compound; symmetry; method; remark; result
Li₅Cu₃Ti₃GeO₁₂; P1̄; ML-r2SCAN+U; -; bulk modulus 115 GPa
cubic Au(110) on top of cubic RbF(100); -; ML-r2SCAN+rVV10 with HSE06 band edges; this method failed a lab check; electron barrier 3.71 eV
C₄₉-TiSi₂/F-terminated diamond(110) Schottky junction; -; ML-r2SCAN meta-GGA; -; interface energy -3.58 J/m²
Yb₃Y₃Ni₈P₈; P4₃32; ML-r2SCAN meta-GGA; -; energy of formation -1.16 eV/atom